Output of a DFT surrogate for possibly hypothetical materials.

ordered Sr₀.₅Ca₀.₅S [R-3m, rhombohedral]; ML-r2SCAN+rVV10 and r2SCAN; Fröhlich polaron constant α of conduction electrons 1.62
AgBaO₄P [Cm, monoclinic]; ML-DFT (r2SCAN); Fröhlich polaron constant α of conduction electrons 3.40
CdO₆Sb₂ [P-31m, trigonal]; ML-DFT (r2SCAN); Fröhlich polaron constant α of conduction electrons 1.34
SrAgAuF6 [C2]; ML-DFT (r2SCAN); Fröhlich polaron constant α of conduction electrons 5.7
As₃₂Ga₃₂Ni [R3m, rhombohedral]; ML-r2SCAN+rVV10 and r2SCAN; Fröhlich polaron constant α of conduction electrons 0.096
Eu₃I₈Sr [Fm-3m, cubic]; ML-r2SCAN+rVV10 and r2SCAN; Fröhlich polaron constant α of conduction electrons 2.98
O₆SSr₃ [P2₁/m, monoclinic]; ML-r2SCAN+rVV10 and r2SCAN; Fröhlich polaron constant α of conduction electrons 3.48
As₂BaO₄ [C2, monoclinic]; ML-r2SCAN+rVV10 and r2SCAN; Fröhlich polaron constant α of conduction electrons 5.1
AgCu₃I₄ [R3m, rhombohedral]; ML-r2SCAN+rVV10 and r2SCAN; Fröhlich polaron constant α of conduction electrons 0.52
SrSc2O4 [Cmcm]; ML-r2SCAN+rVV10 and r2SCAN; Fröhlich polaron constant α of conduction electrons 2.33
Na₂Se₂ [P6₃/mmc, hexagonal]; ML-r2SCAN+rVV10 and r2SCAN; Fröhlich polaron constant α of conduction electrons 1.20
Ag₂F₄Pd [I4/mmm, tetragonal]; ML-DFT (r2SCAN); Fröhlich polaron constant α of conduction electrons 3.50
Ca₃NaO₆Sb [P-3m1, trigonal]; ML-DFT (r2SCAN); Fröhlich polaron constant α of conduction electrons 2.20
Cs₃O₈RuSc [Cm, monoclinic]; ML-DFT (r2SCAN); Fröhlich polaron constant α of conduction electrons 11.0
AgGa5S8 [F-43m]; ML-DFT (r2SCAN); Fröhlich polaron constant α of conduction electrons 0.42
La₂O₉Sn₃ [P-1, triclinic]; ML-DFT (r2SCAN); Fröhlich polaron constant α of conduction electrons 1.84
O₂Sr [C2/c, monoclinic]; ML-DFT (r2SCAN); Fröhlich polaron constant α of conduction electrons 4.0
La₂Te₃ [Pnma, orthorhombic]; ML-DFT (r2SCAN); Fröhlich polaron constant α of conduction electrons 0.87
CaHfO₁₂S₃ [R3c, rhombohedral]; ML-DFT (r2SCAN); Fröhlich polaron constant α of conduction electrons 8.3
MoO₆PbSe [P-1, triclinic]; ML-DFT (r2SCAN); Fröhlich polaron constant α of conduction electrons 5.5
AlBaH₄I [C2/m, monoclinic]; ML-r2SCAN+rVV10 and r2SCAN; Fröhlich polaron constant α of conduction electrons 2.48
CsNaNbO₅Pr [P-1, triclinic]; ML-DFT (r2SCAN); Fröhlich polaron constant α of conduction electrons 4.5
TmWO4Cl [P-1]; ML-DFT (r2SCAN); Fröhlich polaron constant α of conduction electrons 4.0
CsLaO₄Ti [Pca2₁, orthorhombic]; ML-DFT (r2SCAN); Fröhlich polaron constant α of conduction electrons 5.0
Na2S2 [P63/mmc]; ML-r2SCAN+rVV10 and r2SCAN; Fröhlich polaron constant α of conduction electrons 1.89
RaNaSrAlTe4 [Cmc21]; ML-r2SCAN+rVV10 and r2SCAN; Fröhlich polaron constant α of conduction electrons 1.56
Ca2Nb2O7 [C2/m]; ML-DFT (r2SCAN); Fröhlich polaron constant α of conduction electrons 5.5
As₂Se₆TiTl₂ [P-3, trigonal]; ML-r2SCAN+rVV10 and r2SCAN; Fröhlich polaron constant α of conduction electrons 1.57
KAlTeS [Cc]; ML-r2SCAN+rVV10 and r2SCAN; Fröhlich polaron constant α of conduction electrons 1.38
ZnF2 [I-42d]; ML-r2SCAN+rVV10 and r2SCAN; Fröhlich polaron constant α of conduction electrons 3.59
BaGa₂O₄ [Pnma, orthorhombic]; ML-DFT (r2SCAN); Fröhlich polaron constant α of conduction electrons 1.59
O₁₁V₂W₂ [P-1, triclinic]; ML-DFT (r2SCAN); Fröhlich polaron constant α of conduction electrons 2.42